At the ML-HSE06 + spin-orbit coupling level, the interface of SiGe (3.125% Ge) with silicon, strained to GaAs (110) (remark: this method failed a lab check) shows a hole barrier from the first layer into the second layer of 0.03 eV.